Neither calculated nor measured, every value below is a machine-learned model's estimate of what the named method would find. Some random noise has been added.

The estimated r2SCAN data give the work of separation (relaxed separated slabs minus the joined interface, per unit area, with the impurity on its preferred side) for the Al (001)/Ga₂O₃ (010) (β-gallia structure) junction incorporating F impurities at 5.8e14 cm⁻² (remark: not checked against measurements) as 1.9 J/m².
Estimated r2SCAN | PdCoO₂ (011̄2) (delafossite structure) covered first with F at 1.5 atoms per nm² and then with Rh (111) (remark: not checked against measurements) | work of separation (relaxed, with the impurity staying on whichever surface gives the lower energy) | 1.4 J/m²
We report the estimated r2SCAN interfacial work of separation (both surfaces relaxed, impurity retained by the one that binds it more strongly) for Cd (0001)/HfO₂ (110) (polar orthorhombic hafnia structure) with C at an areal density of 10.3 nm^-2 between film and substrate (remark: not checked against measurements) as about 0.5 J/m².
Estimated r2SCAN puts the film-substrate work of separation (including relaxation, with the impurity remaining on the surface where it is more stable) for Tl (0001) on MoB₂ (011̄2) (rhombohedral MoB₂ structure) with 3.9e14 B atoms per square centimetre where the two meet (remark: not checked against measurements) at 1.1 J/m².
Estimated r2SCAN+rVV10 work of adhesion (energy per area to part the interface into relaxed surfaces, leaving the impurity where the energy is lower) for Ru (0001) in contact with SrF₂ (111) (fluorite structure) across an interface containing Mn at a coverage of 3/4 ML (remark: this method failed a lab check: a work of adhesion's change between two substrates): 1.1 J/m².
If estimated r2SCAN is used for a layer of RuAl (110) on a substrate of Re-terminated ReB₂ (0001) (rhenium diboride structure) with Mg at 10.8 atoms per nm² sandwiched between them (remark: not checked against measurements), the resulting relaxed separation work (lower of the values for leaving the impurity on the film or on the substrate) is 2.7 J/m².
Estimated relaxed interfacial work of separation for a layer of Ir (001) on a substrate of Li₂CO₃ (001) (zabuyelite structure) with 6.8 Si atoms per square nanometre sandwiched between them (remark: this method failed a lab check: a work of adhesion's change between two substrates) (estimated r2SCAN+rVV10): about 0.4 J/m².
The relaxed separation energy per unit area obtained with estimated r2SCAN for an interface holding 2.2 O atoms per square nanometre between Ag (111) and GeO₂ (101) (rutile structure) (remark: not checked against measurements) is about 1.32 J/m².
What does estimated r2SCAN give for the relaxed work of separation of AgMg (110) on LaScO₃ (100) (orthorhombic perovskite structure) with a sheet density of 5.5e14 B atoms per cm² trapped beneath the film (remark: not checked against measurements)? 1.52 J/m².
Going by estimated r2SCAN+rVV10, the relaxed work of separation (cost per unit area of detaching the film, with the impurity on the more favourable face) for Ba (110) bonded to Zr-terminated ZrB₂ (0001) (aluminium diboride structure) with O at 12.5 atoms per nm² in between (remark: this method has passed no lab check, and failed one on pairs that react) should be 2.2 J/m².
Based on estimated r2SCAN, the relaxed interfacial work of separation for Ce (001) deposited over O at a coverage of 1.30 ML on Zr-terminated ZrB₂ (0001) (aluminium diboride structure) (remark: not checked against measurements) is estimated at 2.7 J/m².
With estimated r2SCAN, the relaxed separation work for the W (110)/Nb₂O₅ (111) (B-type pentoxide structure) stack with 6.9e14 F atoms per square centimetre between the layers (remark: not checked against measurements) is 0.7 J/m².
Here the work of separation (relaxed separated slabs minus the joined interface, per unit area, with the impurity on its preferred side) for PdCoO₂ (011̄2) (delafossite structure) coated with Pd (111), with B at an areal density of 1.9 nm^-2 at the boundary (remark: not checked against measurements) is given by estimated r2SCAN as 1.9 J/m².
The relaxed adhesion energy (work per area to split the interface, minimized over which surface keeps the impurity) obtained with estimated r2SCAN+rVV10 for NiAl (110) deposited over 0.28 ML of O on NiSi (111) (MnP structure) (remark: this method has passed no lab check, and failed one on pairs that react) is 2.5 J/m².
For the relaxed separation work (lower of the values for leaving the impurity on the film or on the substrate) of La (111) on VB (101) (CrB structure) with 3.9e14 Cl atoms per square centimetre where the two meet (remark: not checked against measurements), estimated r2SCAN yields 2.0 J/m².
Evaluating the relaxed film-substrate work of separation for the Cu (111)/B-terminated NbB₂ (0001) (aluminium diboride structure) stack with 1.2e15 atoms/cm² of Zr between the layers (remark: not checked against measurements) with estimated r2SCAN gives about 3.4 J/m².
Turning to the Au (111)/TaSi₂ (112̄1) (C40 structure) interface with O at an areal density of 13.9 nm^-2 (remark: this method has passed no lab check, and failed one on pairs that react), the estimated r2SCAN+rVV10 film-substrate work of separation (including relaxation, with the impurity remaining on the surface where it is more stable) amounts to about 1.0 J/m².
